Estimated by a model fitted to DFT

At the estimated HSE06 level, the Au_Si-Mn_i complex in 3C-SiC shows a binding energy for all-neutral constituents of 3.62 eV.